# Output of a DFT surrogate for materials that may not exist (not first-principles results)

At the ML-r²SCAN and HSE06 level, LiNd2RuO6 (P21/c) shows an electronic permittivity of 5.0.

According to ML-r²SCAN+rVV10, a dilute Ru impurity in antimony (Sb) (R-3m) has a heat of solution from its element of 1.3 eV.

According to ML-r²SCAN, Na6Nb2O7 (P-1) has a hole mass of 2.4 m_e.

At the ML-HSE06 level, the Sr5In2P6(010) surface (Pbam) (from the bulk band edges) shows an ionization energy of 2.7 eV.

At the ML-r²SCAN with HSE06 band edges level, C on N's site in ZnGa3ON3 (P1) (remark: further charges may be stable) shows a transition level above valence band (0/-1) of 0.9 eV.

At the ML-r²SCAN+rVV10 with HSE06 band edges level, the Ba2HfS4 (110)/InP (110) heterojunction shows a valence offset (film less substrate) of -0.9 eV.

According to ML-r²SCAN+rVV10, F-43m GaN(110) on P42/mnm NiF2(100) (remark: this method failed a lab check) has a work of separation of 1.9 J/m².

According to ML-r²SCAN+rVV10, a-Si-Mg-O-N (cation ratio Si:Mg = 72:28, N/(N+O) = 0.25) (remark: a learned potential made the glass) has a density of 2.7 g/cm³.

According to ML-r²SCAN+rVV10, La2SnS (I-42d) has an energy of formation of -1.6 eV/atom.

At the ML-HSE06 level, the point defect W_Sb in RbSnO(SbO4) (C2/c) (remark: further charges may be stable) shows a transition level above valence band (+1/0) of 3.1 eV.

According to ML-r²SCAN, Ce2MnHg3S8 (P4122) (for T = 300 K) has an isotopically pure lattice thermal conductivity of 0.9 W/(m K).

According to ML-HSE06, SrNdSnO2(BO3) (P4bm) has an electronic permittivity of 4.0.